Neural-network predictions for real and hypothetical materials

According to ML-DFT (r2SCAN), amorphous Si47Zr43Fe10 oxynitride with 12% N (remark: a learned potential made the glass) has a total dielectric constant (electronic + ionic) of 11.9. According to ML-DFT (r2SCAN), amorphous SiAlOxNy (Si:Al = 73:27, O:N = 29:71) (remark: a learned potential made the glass) has a total dielectric constant (electronic + ionic) of 8.3. According to ML-DFT (r2SCAN), amorphous Si0.39Y0.39Zr0.22O1.805 (remark: a learned potential made the glass) has a total dielectric constant (electronic + ionic) of 13.1. At the ML-DFT (r2SCAN) level, amorphous As45Ge29Si26 (remark: a learned potential made the glass) shows a total dielectric constant (electronic + ionic) of 16.9. According to ML-DFT (r2SCAN), amorphous Te0.89Ta0.11O2.055 (remark: a learned potential made the glass) has a total dielectric constant (electronic + ionic) of 24.4. At the ML-DFT (r2SCAN) level, amorphous Sn0.48Zn0.45Si0.07O1.55 (remark: a learned potential made the glass) shows a total dielectric constant (electronic + ionic) of 13.7. At the ML-DFT (r2SCAN) level, amorphous Si0.55Al0.27Ti0.18O1.865 (remark: a learned potential made the glass) shows a total dielectric constant (electronic + ionic) of 6.15. According to ML-DFT (r2SCAN), amorphous Sn0.86Mg0.1Ga0.04O1.88 (remark: a learned potential made the glass) has a total dielectric constant (electronic + ionic) of 14.3. At the ML-DFT (r2SCAN) level, amorphous Cr82Pb18 oxynitride with 62% N (remark: a learned potential made the glass) shows a total dielectric constant (electronic + ionic) of 20.2. According to ML-DFT (r2SCAN), amorphous Si0.42B0.39Ca0.19O1.615 (remark: a learned potential made the glass) has a total dielectric constant (electronic + ionic) of 5.56. According to ML-DFT (r2SCAN), amorphous Hf56Ba23Cu21 oxide (remark: a learned potential made the glass) has a total dielectric constant (electronic + ionic) of 16.4. At the ML-DFT (r2SCAN) level, amorphous Hf39In29Te32 (remark: a learned potential made the glass) shows a total dielectric constant (electronic + ionic) of 21.8. At the ML-DFT (r2SCAN) level, amorphous Ge42S9Si13Te36 (remark: a learned potential made the glass) shows a total dielectric constant (electronic + ionic) of 20.6. According to ML-DFT (r2SCAN), amorphous W66Fe34 oxide (remark: a learned potential made the glass) has a total dielectric constant (electronic + ionic) of 11.2. At the ML-DFT (r2SCAN) level, amorphous Mg0.73P0.14La0.13O1.275 (remark: a learned potential made the glass) shows a total dielectric constant (electronic + ionic) of 11.6. At the ML-DFT (r2SCAN) level, amorphous W0.63P0.27Hf0.1O2.765 (remark: a learned potential made the glass) shows a total dielectric constant (electronic + ionic) of 8.9. According to ML-DFT (r2SCAN), amorphous Si97Mg3 oxide (remark: a learned potential made the glass) has a total dielectric constant (electronic + ionic) of 3.93. According to ML-DFT (r2SCAN), amorphous Ga28Si24Te48 (remark: a learned potential made the glass) has a total dielectric constant (electronic + ionic) of 13.3. At the ML-DFT (r2SCAN) level, amorphous Ba0.73Hf0.14Sc0.13O1.205 (remark: a learned potential made the glass) shows a total dielectric constant (electronic + ionic) of 17.0. At the ML-DFT (r2SCAN) level, amorphous Si0.52Ta0.48O2.24 (remark: a learned potential made the glass) shows a total dielectric constant (electronic + ionic) of 8.7. According to ML-DFT (r2SCAN), amorphous Ge25Sb14Se61 (remark: a learned potential made the glass) has a total dielectric constant (electronic + ionic) of 14.3. According to ML-DFT (r2SCAN), amorphous Se76Ti14W10 (2.736 g/cm3) (remark: a learned potential made the glass) has a total dielectric constant (electronic + ionic) of 15.9. According to ML-DFT (r2SCAN), amorphous S42Si22Te36 (remark: a learned potential made the glass) has a total dielectric constant (electronic + ionic) of 9.6. According to ML-DFT (r2SCAN), amorphous Si0.57Sr0.43O1.57 (remark: a learned potential made the glass) has a total dielectric constant (electronic + ionic) of 8.4.